Estimated by a model fitted to DFT

ML-estimated r²SCAN+rVV10 predicts that AgMg(110) in contact with NaF(001) (remark: this method failed a lab check: a work of adhesion's change between two substrates) has a W$_{sep}$ of 0.4 J/m2.
ML-estimated r²SCAN+rVV10 gives the Pm$\bar{3}$n Mo$_{3}$Si(100)/Fm$\bar{3}$m Pd(100) interface a W$_{sep}$ of 4.9 J/m2.
ML-estimated r²SCAN+rVV10 predicts that the I4/mmm TiAl$_{3}$(101)/P4$_{2}$/nmc HfO$_{2}$(001) interface (remark: this method failed a lab check: work of separation) has a W$_{sep}$ of 2.1 J/m2.
ML-estimated r²SCAN+rVV10 gives the R$\bar{3}$m Ti$_{8}$C$_{5}$(01$\bar{1}$2)/Pm$\bar{3}$m BaSnO$_{3}$(110) interface (remark: this method failed a lab check: work of separation) a W$_{sep}$ of 3.9 J/m2.
ML-estimated r²SCAN+rVV10 gives the Cu2ZnGeS4(110) (I-42m)/BaF2(110) (Fm-3m) interface a W$_{sep}$ of 0.5 J/m2.
ML-estimated r²SCAN+rVV10 gives the P$\bar{6}$m2 TaN(10$\bar{1}$1)/F$\bar{4}$3m AlP(110) interface (remark: this method failed a lab check: work of separation) a W$_{sep}$ of 2.5 J/m2.
ML-estimated r²SCAN+rVV10 predicts that the Cmcm ScGe(001)/I4/mmm ZrH$_{2}$(101) interface has a W$_{sep}$ of 1.8 J/m2.
ML-estimated r²SCAN+rVV10 gives the I4/mcm V$_{5}$Si$_{3}$(101)/P4$_{2}$/mnm RuO$_{2}$(101) interface a W$_{sep}$ of 4.4 J/m2.
ML-estimated r²SCAN+rVV10 gives Nb(110) on YOF(0001) (rhombohedral oxyfluoride structure) (remark: this method failed a lab check: a work of adhesion's change between two substrates) a W$_{sep}$ of 0.6 J/m2.
ML-estimated r²SCAN+rVV10 predicts that the I4$_{1}$/amd Mo$_{2}$N(001)/I$\bar{4}$2m Cu$_{2}$CdSiTe$_{4}$(001) interface (remark: this method failed a lab check: work of separation) has a W$_{sep}$ of 1.7 J/m2.
ML-estimated r²SCAN+rVV10 gives the P4$_{2}$/nmc ZrO$_{2}$(100)/Ia$\bar{3}$ Tm$_{2}$O$_{3}$(110) interface a W$_{sep}$ of 3 J/m2.
ML-estimated r²SCAN+rVV10 predicts that the P6$_{3}$/mmc WSe$_{2}$(0001)/P6$_{3}$/mmc MgMoN$_{2}$(0001) interface has a W$_{sep}$ of 1 J/m2.
ML-estimated r²SCAN+rVV10 predicts that the Fd$\bar{3}$m LaRh$_{2}$(110)/Fm$\bar{3}$m Cu(110) interface has a W$_{sep}$ of 3.2 J/m2.
ML-estimated r²SCAN+rVV10 gives Fm-3m Pd(100) on P21/m Ir4Si5(001) a W$_{sep}$ of 4.4 J/m2.
ML-estimated r²SCAN+rVV10 gives the Fm$\bar{3}$m ThN(100)/P2$_{1}$/m HfSe$_{3}$(001) interface (remark: this method failed a lab check: work of separation) a W$_{sep}$ of 2 J/m2.
ML-estimated r²SCAN+rVV10 predicts that Ba(110) on ZrO2(111) (baddeleyite structure) (remark: this method failed a lab check: a work of adhesion's change between two substrates) has a W$_{sep}$ of 1 J/m2.